compound & space group & case & method & remark & result \\
\hline
gallia & C2/m & Cr replacing Ga & ML-r2SCAN with HSE06 band edges & further charges may be stable & ε(0/−) − E$_{v}$ 4.67 eV \\
Ta2Fe3Ge & P63/mmc & (11-22) surface & ML-DFT (r2SCAN) & - & γ$_{surf}$ 2.63 J/m² \\
Sr2HfAuP2 & P-6m2 & - & ML-DFT (r2SCAN) & - & bulk elastic modulus 68 GPa \\
film of hexagonal YB$_{2}$(10-11) on cubic In$_{2}$O$_{3}$(100), coincidence cell 2 & - & - & ML-r2SCAN+rVV10 & this method failed a lab check & interfacial work of separation 3.09 J/m² \\